Surrogate-model predictions

ZrPtGe(001) on PdSi(101) | surrogate r²SCAN+rVV10 | W_sep 2.96 J m-2
P63/mmc Ho(10-11) on P21/m Ir4Si5(100) | surrogate r²SCAN+rVV10 | W_sep 3.79 J m-2
CeO2(111) on CuInS2(101) | surrogate r²SCAN+rVV10 | W_sep 0.7 J m-2
Pm-3n V3Si(100) on I4/mcm V5Si3(100) | surrogate r²SCAN+rVV10 | W_sep 5.04 J m-2
RbHoSe2(0001) on SnSe(100) [Pnma] | surrogate r²SCAN+rVV10 | W_sep 0.24 J m-2
Pd(110) on K2PdCl6(110) | surrogate r²SCAN+rVV10 (remark: this method failed a lab check: work of separation) | W_sep 1.47 J m-2
In(110) on rhombohedral Al2O3(0001) | surrogate r²SCAN+rVV10 (remark: this method failed a lab check: work of separation) | W_sep 0.92 J m-2
Mo2C(010) on Ca4As2O(103) | surrogate r²SCAN+rVV10 (remark: this method failed a lab check: work of separation) | W_sep 2.27 J m-2
Bi(0001) on Li2O(110) | surrogate r²SCAN+rVV10 (remark: this method failed a lab check: a work of adhesion's change between two substrates) | W_sep 0.3 J m-2
Zr3Ge(100) on Cu2ZnSnS4(100) | surrogate r²SCAN+rVV10 (remark: this method failed a lab check: work of separation) | W_sep 3.21 J m-2
Fd-3m LiZn(111) on Fm-3m YH2(111) | surrogate r²SCAN+rVV10 | W_sep 0.91 J m-2
Ag(110) on Cu(110) | surrogate r²SCAN+rVV10 | W_sep 2.36 J m-2
Mg(10-10) on hexagonal ZnS(10-10) | surrogate r²SCAN+rVV10 (remark: this method failed a lab check: work of separation) | W_sep 0.87 J m-2
NiAl(110) on La-ended La2SiO5(010) | surrogate r²SCAN+rVV10 (remark: this method failed a lab check: a work of adhesion's change between two substrates) | W_sep 1.51 J m-2
NbC(100) on Ag(111) | surrogate r²SCAN+rVV10 | W_sep 1.69 J m-2
Fe(100) on tetragonal MoO2(101) | surrogate r²SCAN+rVV10 | W_sep 2.64 J m-2